MnCu4Au (F-43m); ML-DFT (r2SCAN); plasma energy: 5.03 eV
Pd2AuIn (I4/mmm); ML-DFT (r2SCAN); plasma energy: 6.80 eV
TiV11Ni7Pd11 (P3m1, trigonal); ML-DFT (r2SCAN); plasma energy: 2.12 eV
Ca3Al12Zn4Ag5Au12 (I212121, orthorhombic); ML-DFT (r2SCAN); plasma energy: 4.43 eV
Y3Rh2In4 (P-6, hexagonal); ML-DFT (r2SCAN); plasma energy: 3.20 eV
Sc4Ru5In (P4/mmm, tetragonal); ML-DFT (r2SCAN); plasma energy: 5.88 eV
Li2Mn2CoRhSb2 (Pm, monoclinic); ML-DFT (r2SCAN); plasma energy: 2.88 eV
Zr2Ge4AlSi3 (P-4m2, tetragonal); ML-DFT (r2SCAN); plasma energy: 4.30 eV